Be₂Cu₃Si₂AuS₈ (001) [C2/c, No. 15] by ML-r²SCAN+rVV10 -> ionization potential 5.44 eV
BiSb3S6 [P21/m], (11-1) surface by ML-r²SCAN+rVV10 -> ionization potential 5.56 eV
InCuO [I4/mmm], (110) surface by ML-DFT-PBEsol -> ionization potential 4.45 eV
Ba8Ti7O22 [C2/m], (001) surface by ML-r²SCAN+U+rVV10 -> ionization potential 3.98 eV
Zn₉O₆N₂ (101̄0) [P6₃/mmc, No. 194] by ML-DFT-PBEsol -> ionization potential 5.03 eV
CuCd₂GaS₄ (101) [I4̄, No. 82] by ML-DFT-r2SCAN -> ionization potential 5.41 eV
KAl₂SbO₆ (110) [P2/m, No. 10] by ML-r²SCAN+rVV10 -> ionization potential 5.80 eV
ScSbS₄ (010) [C2/c, No. 15] by ML-DFT-r2SCAN -> ionization potential 6.61 eV
Cu₂V₂O₇ (112) [C2/c, No. 15] by ML-DFT-r2SCAN -> ionization potential 7.27 eV
Mg₃Nb₂O₈ (100) [C2/c, No. 15] by ML-DFT-r2SCAN -> ionization potential 6.57 eV
MgPaUO₆ (0001) [P3̄1c, No. 163] by ML-DFT-r2SCAN -> ionization potential 4.82 eV
C₇H₁₃BF₃N (100) [P2₁/m, No. 11] by ML-DFT-r2SCAN -> ionization potential 6.36 eV
FeAsO₃ (0001) [R3̄, No. 148] by ML-r²SCAN+U -> ionization potential 5.75 eV
CaNaSrTaO₅ (001) [P4/nmm, No. 129] by ML-DFT-r2SCAN -> ionization potential 4.28 eV
ScSi2O6 [P2/c], (010) surface by ML-DFT-r2SCAN -> ionization potential 7.86 eV
Mn₂GeO₂N₂ (001) [Imma, No. 74] by ML-r²SCAN+rVV10 -> ionization potential 5.16 eV
Ho4PtO8 [C2/m], (111) surface by ML-r²SCAN+U+rVV10 (remark: 4f levels left out) -> ionization potential 5.28 eV
AgZn(SO₄)₂ (111) [C2/m, No. 12] by ML-DFT-r2SCAN -> ionization potential 7.84 eV
LiCd₄BiAs₄ (111̄) [P2/m, No. 10] by ML-r²SCAN+rVV10 -> ionization potential 4.39 eV
Bi2(SO4)(SO3)2 [C2/c], (310) surface by ML-DFT-r2SCAN -> ionization potential 7.12 eV
Y₂Mg₂O₅ (100) [Pnma, No. 62] by ML-DFT-r2SCAN -> ionization potential 5.51 eV
TeO₃ (001) [C2, No. 5] by ML-DFT-r2SCAN -> ionization potential 8.34 eV
Hf₆Zr₂Se₃SN₈ (0001) [P3̄m1, No. 164] by ML-DFT-r2SCAN -> ionization potential 6.51 eV
Tb₃NiAlO₇ (101̄0) [P6₃, No. 173] by ML-DFT-r2SCAN (remark: 4f levels left out) -> ionization potential 5.29 eV
Mg₂HgSe₃ (112) [P4̄m2, No. 115] by ML-r²SCAN+rVV10 -> ionization potential 6.10 eV
KGaO₂ (100) [Fd3̄m, No. 227] by ML-DFT-r2SCAN -> ionization potential 4.37 eV
CsAgGa₂Br₈ (0001) [P3̄, No. 147] by ML-r²SCAN+rVV10 -> ionization potential 6.49 eV
CsAg₂PS₄ (100) [I222, No. 23] by ML-r²SCAN+rVV10 -> ionization potential 5.16 eV
Nb₂VN₅ (110) [Cmcm, No. 63] by ML-DFT-r2SCAN -> ionization potential 5.69 eV
Li₅AcB₂Au₁₀O₁₂ (100) [P2/c, No. 13] by ML-DFT-r2SCAN -> ionization potential 4.77 eV
ZnBiBO4 [Imma], (013) surface by ML-DFT-r2SCAN -> ionization potential 5.44 eV
C₁₅H₁₇F₂NO₂ (102̄) [P2₁, No. 4] by ML-r²SCAN+rVV10 -> ionization potential 5.53 eV